formula  symmetry  case  theory  remark  result
a-Si0.61Al0.24Ca0.15O0.76N0.647  -  -  ML-r2SCAN with HSE06's shift  a learned potential made the glass; this method failed a lab check  predicted Tauc gap 5.16 eV
In0.1875Al0.625Ga0.1875As/In0.4375Al0.3125Ga0.25P heterojunction, (001) orientation, at the in-plane lattice constant of GaAs  -  -  ML-HSE06+SOC  this method failed a lab check  electron barrier from the first layer into the second -0.08 eV
GaInSe3TeZn  P2_1/c, No. 14  -  ML-r2SCAN+rVV10  without LO-TO splitting  top optical phonon 254 cm⁻¹
Co2F6Mn  P4_2/mnm, No. 136  -  ML-HSE  -  electronic permittivity 2.35
HNa2O4P  P-1, No. 2  -  ML-r²SCAN  -  hole mass 14.3 m_e
LuPd (110) covered by hafnium disulfide (0001)  -  -  ML-r2SCAN+rVV10  this method failed a lab check  work of separation 1.45 J/m²
PbMg8Se7F48  P1  -  ML-HSE  -  predicted band gap 5.77 eV
β-AlxIn1−xGaO3 (x = 0.75)/β-(AlxGa1−x)2O3 (x = 0.375) heterojunction, (−201) orientation, at the in-plane lattice constant of β-ScGaO3  -  -  an ML model of a dielectric-dependent hybrid+SOC  this method failed a lab check  hole barrier from the first layer into the second 0.18 eV
MnN2Sr  C2/m, No. 12  -  ML-r²SCAN  -  predicted band gap 0.07 eV
CoCrIr6  P-6, No. 174  (21-30) surface plane  ML-r²SCAN  -  surface energy 2.86 J/m²
Hf2O5Sr  P1, No. 1  -  ML-r²SCAN  -  electronic permittivity 4.00
amorphous La75Al16P9 oxide  -  -  ML-r2SCAN with HSE06's shift  a learned potential made the glass; this method failed a lab check  predicted Tauc gap 5.28 eV